Estimates from a network trained on simulations for materials that may not exist.

GeF4 (space group I4/mmm, #139), V_F center by ML-r²SCAN+rVV10 with HSE06 band edges (remark: further charges may be stable) → donor level (1+/0) above E_v 4.6 eV
AgNO3 (space group R3c, #161), H_i center by ML-DD-RSH-CAM (remark: further charges may be stable) → donor level (1+/0) above E_v 2.6 eV
YO2 (space group C2/c), N on O's site by ML-r²SCAN with HSE06 band edges (remark: further charges may be stable) → donor level (1+/0) above E_v 2.1 eV
Sc3GaO6 (space group Cmc2_1, #36), Sc_Ga center by ML-hybrid DFT (HSE06) (remark: further charges may be stable) → donor level (1+/0) above E_v 0.6 eV
Ca5CdSiGeP4 (space group I-42d), P on Si's site by ML-r²SCAN+rVV10 with HSE06 band edges (remark: further charges may be stable) → donor level (1+/0) above E_v 1.0 eV
ordered InSb0.25P0.75 (space group P-43m, #215), V_P center by ML-hybrid DFT (HSE06) (remark: further charges may be stable) → donor level (1+/0) above E_v 0.7 eV
Ag2FeGeS4 (space group I-4, #82), Ge_Ag center by ML-r²SCAN+rVV10 with HSE06 band edges (remark: further charges may be stable) → donor level (1+/0) above E_v 1.4 eV
Ge (space group P63/mmc), Co on Ge's site by ML-r²SCAN with HSE06 band edges (remark: further charges may be stable) → donor level (1+/0) above E_v 0.0 eV
Al5Ga2SbTe6Se6 (space group C2/m), Cr on Te's site by ML-hybrid DFT (HSE06) (remark: further charges may be stable) → donor level (1+/0) above E_v 0.4 eV
SiS2 (space group P21/c), As on S's site by ML-hybrid DFT (HSE06) (remark: further charges may be stable) → donor level (1+/0) above E_v 1.0 eV
GaP (space group P6_3mc, #186), O_P center by ML-DD-RSH-CAM (remark: further charges may be stable) → donor level (1+/0) above E_v 1.2 eV
Si3P4 (space group Fd-3m, #227), V_P center by ML-DD-RSH-CAM (remark: further charges may be stable) → donor level (1+/0) above E_v 0.6 eV
Sc3InO6 (space group R-3), interstitial Sc by ML-r²SCAN with HSE06 band edges (remark: further charges may be stable) → donor level (1+/0) above E_v 4.9 eV
B3 SrS, V_S center by ML-r²SCAN+rVV10 with HSE06 band edges (remark: further charges may be stable) → donor level (1+/0) above E_v 2.7 eV
SrZr(PO4)2 (space group P-1, #2), Cl_O center by ML-hybrid DFT (HSE06) (remark: further charges may be stable) → donor level (1+/0) above E_v 4.6 eV
Hf3N4 (space group I-43d, #220), Nb_Hf center by ML-r²SCAN with HSE06 band edges (remark: further charges may be stable) → donor level (1+/0) above E_v 1.7 eV